Rough figures, taken from calculations and perturbed at random

At the approximate HSE06 level, Ba on Hf's site next to interstitial Cu in monoclinic HfO2 [P21/c] shows a binding energy Eb (Ba(Hf)^{2-} + Cu(i)^{1-} ⇌ (Ba(Hf)-Cu(i))^{3-}, positive if bound) of 0.16 eV.